{"formula": "Ti₂₁.₂K₁₈.₃Hf₃O₅₇.₅ glass", "xc": "ML-r2SCAN+rVV10", "remark": "a learned potential made the glass", "modulus of elasticity in tension [GPa]": 54}
{"formula": "tungsten-cobalt-silicon-nitrogen glass (49 at.% W, 24 at.% Co, 20 at.% Si and 7 at.% N, mass density 2.850 g cm⁻³)", "xc": "ML-r2SCAN+rVV10", "remark": "a learned potential made the glass", "modulus of elasticity in tension [GPa]": 301}
{"formula": "amorphous Ge27Se46S27", "xc": "ML-r2SCAN+rVV10", "remark": "a learned potential made the glass", "modulus of elasticity in tension [GPa]": 13.1}
{"formula": "amorphous In38Sn27Ga23Co12 oxide", "xc": "ML-r2SCAN+rVV10", "remark": "a learned potential made the glass", "modulus of elasticity in tension [GPa]": 115}
{"formula": "antimony-tellurium-selenium glass (16 at.% Sb, 26 at.% Te and 58 at.% Se)", "xc": "ML-r2SCAN+rVV10", "remark": "a learned potential made the glass", "modulus of elasticity in tension [GPa]": 17.6}
{"formula": "zinc-arsenic-tellurium glass (45 at.% Zn, 14 at.% As and 41 at.% Te)", "xc": "ML-r2SCAN+rVV10", "remark": "a learned potential made the glass", "modulus of elasticity in tension [GPa]": 37.7}
{"formula": "silicon-arsenic-phosphorus-selenium glass (21 at.% Si, 6 at.% As, 13 at.% P and 60 at.% Se)", "xc": "ML-r2SCAN+rVV10", "remark": "a learned potential made the glass", "modulus of elasticity in tension [GPa]": 13.8}
{"formula": "amorphous Bi37Ga35Te28 oxide", "xc": "ML-r2SCAN+rVV10", "remark": "a learned potential made the glass", "modulus of elasticity in tension [GPa]": 51.8}
{"formula": "Y₃₆.₈Al₉.₂O₂₄.₃N₂₉.₇ glass", "xc": "ML-r2SCAN+rVV10", "remark": "a learned potential made the glass", "modulus of elasticity in tension [GPa]": 113}
{"formula": "amorphous Zr53Cu47 oxynitride with 5% N", "xc": "ML-r2SCAN+rVV10", "remark": "a learned potential made the glass", "modulus of elasticity in tension [GPa]": 115}
{"formula": "Si₂₇.₂Y₆.₃Ba₁.₄O₆₅.₂ glass", "xc": "ML-r2SCAN+rVV10", "remark": "a learned potential made the glass", "modulus of elasticity in tension [GPa]": 69}
{"formula": "amorphous Ta62La24Ti14 oxide", "xc": "ML-r2SCAN+rVV10", "remark": "a learned potential made the glass", "modulus of elasticity in tension [GPa]": 90}
{"formula": "La₁₉Hf₈.₅Nb₇.₇O₆₄.₈ glass", "xc": "ML-r2SCAN+rVV10", "remark": "a learned potential made the glass", "modulus of elasticity in tension [GPa]": 91}
{"formula": "B₂₆.₄Si₆.₈Ba₆.₈O₆₀ glass", "xc": "ML-r2SCAN+rVV10", "remark": "a learned potential made the glass", "modulus of elasticity in tension [GPa]": 41.1}
{"formula": "amorphous Ir71Y19Hf10", "xc": "ML-r²SCAN", "remark": "a learned potential made the glass; the modulus is about 15% above a fully relaxed glass's", "modulus of elasticity in tension [GPa]": 130}
{"formula": "tantalum-silicon-hydrogen glass (67 at.% Ta, 19 at.% Si and 14 at.% H, mass density 2.434 g cm⁻³)", "xc": "ML-r2SCAN+rVV10", "remark": "a learned potential made the glass", "modulus of elasticity in tension [GPa]": 210}
{"formula": "zirconium-tantalum-titanium-nitrogen glass (52 at.% Zr, 27 at.% Ta, 9 at.% Ti and 12 at.% N)", "xc": "ML-r²SCAN", "remark": "a learned potential made the glass; the modulus is about 15% above a fully relaxed glass's", "modulus of elasticity in tension [GPa]": 103}
{"formula": "germanium-silicon-selenium glass (29 at.% Ge, 6 at.% Si and 65 at.% Se)", "xc": "ML-r2SCAN+rVV10", "remark": "a learned potential made the glass", "modulus of elasticity in tension [GPa]": 16.3}
{"formula": "Na₁₉.₄Si₁₃.₅B₁₂.₂O₅₅ glass", "xc": "ML-r2SCAN+rVV10", "remark": "a learned potential made the glass", "modulus of elasticity in tension [GPa]": 41.0}
{"formula": "iron-aluminum-silicon glass (18 at.% Fe, 13 at.% Al and 69 at.% Si)", "xc": "ML-r²SCAN", "remark": "a learned potential made the glass; the modulus is about 15% above a fully relaxed glass's", "modulus of elasticity in tension [GPa]": 126}
{"formula": "gallium-tungsten-tellurium-sulfur glass (49 at.% Ga, 23 at.% W, 9 at.% Te and 19 at.% S)", "xc": "ML-r2SCAN+rVV10", "remark": "a learned potential made the glass", "modulus of elasticity in tension [GPa]": 81}
{"formula": "glassy cobalt-hafnium-boron (80 at.% Co, 5 at.% Hf and 15 at.% B)", "xc": "ML-r²SCAN", "remark": "a learned potential made the glass; the modulus is about 15% above a fully relaxed glass's", "modulus of elasticity in tension [GPa]": 167}
{"formula": "SiB₃.₀₉₅N₀.₆₆₇ glass (mass density 2.115 g cm⁻³)", "xc": "ML-r2SCAN+rVV10", "remark": "a learned potential made the glass", "modulus of elasticity in tension [GPa]": 167}
{"formula": "nickel-calcium-phosphorus glass (18 at.% Ni, 17 at.% Ca and 65 at.% P)", "xc": "ML-r²SCAN", "remark": "a learned potential made the glass; the modulus is about 15% above a fully relaxed glass's", "modulus of elasticity in tension [GPa]": 63}